Estimated by a model fitted to DFT

We ran estimated r2SCAN+rVV10 on Fm-3m Au(100) on Imma Zn2SnO4(010) [spinel (110)] (remark: this method failed a lab check: work of separation) and found that its work of separation is 1.51 J/m².
We ran estimated r2SCAN+rVV10 on cubic TaN(100)/bcc Ta(110) and found that its work of separation is 3.64 J/m².